Pd-ended delafossite-type PdCoO2(0001)/Sb(0001) interface
functional: ML-r²SCAN+rVV10
remark: this method failed a lab check
work of interfacial separation per unit area: 2.73 J/m^2

amorphous Ti49Si27Nb24 oxide
functional: ML-r²SCAN+rVV10
remark: a learned potential made the glass
density: 3.54 g/cm3

Mo3Ta–a-HfSiO4 interface
functional: ML-DFT (r2SCAN)
remark: a learned potential made the glass; this method failed a lab check
EWF: 4.12 eV

TaS2(0001)/Pr(0001) interface
functional: ML-r²SCAN+rVV10
remark: this method failed a lab check
interface separation energy: 3.04 J/m^2

ML InSe on a 1T-TaSe2 electrode
functional: ML-r²SCAN+rVV10 with HSE06 band edges
remark: this method failed a lab check
barrier height ΦBn: 0.84 eV

a-Pr0.7Lu0.3O1.5 on a GaN substrate
functional: ML-r²SCAN with hybrid band edges
remark: a learned potential made the glass; this method failed a lab check; 4f levels left out
CBO (Pr0.7Lu0.3O1.5 relative to GaN): 1.42 eV

MnRhNiSn (space group F-43m)
functional: ML-DFT (r2SCAN)
formation enthalpy: -0.37 eV per atom

BaZnFe4O8 (space group P1)
functional: ML-r²SCAN+U
remark: without LO-TO splitting
maximum zone-center phonon frequency (no LO-TO splitting): 779 cm^-1

88Lu2O3·12P2O5 glass
functional: ML-DFT (r2SCAN)
remark: a learned potential made the glass
static relative permittivity: 13.9

Zn4Ta2O9 (space group P21)
functional: ML-DFT (r2SCAN)
bulk modulus B: 162 GPa

junction between KxNa1−xTaO3 (x = 0.5) and CaTiO3, strained to SrTiO3 (001)
functional: an ML model of a dielectric-dependent hybrid + SOC
remark: this method failed a lab check
conduction band offset ΔEc (positive if lower in K0.5Na0.5TaO3): 0.07 eV

Sb (space group R-3m), dilute limit of Sn doping
functional: ML-r²SCAN+rVV10
ΔH_sol (elemental solute reference): 0.05 eV

Cs2NaBAsP (space group P-1), (001)-oriented surface, from the bulk band edges
functional: ML-hybrid DFT (HSE06)
ionisation energy: 2.45 eV

N2H4·H2O (space group P3121)
functional: ML-r²SCAN+rVV10
bulk modulus B: 18.8 GPa

43.2In2O3·16.8Ga2O3·27.2SnO2·12.8WO3 glass
functional: ML-r²SCAN+rVV10
remark: a learned potential made the glass
elastic modulus: 107 GPa

BaRa2Na6Tl12F36 (space group I4/mmm)
functional: ML-DFT (r2SCAN)
average electron effective mass: 1.57 m_0